Surrogate-model predictions

At the ML-HSE06 level, a single As atom replacing Hf in the first coordination shell of Sc at a site normally held by Hf in monoclinic HfO2 (remark: shallow levels aren't counted) shows a location of ε(+1/0) above the valence band edge of 0.5 eV.
At the ML-HSE06 level, interstitial H paired with an extra, interstitial Mn atom in α-Al2O3 (remark: shallow levels aren't counted) shows a +4/+3 level, VBM-referenced of 1.38 eV.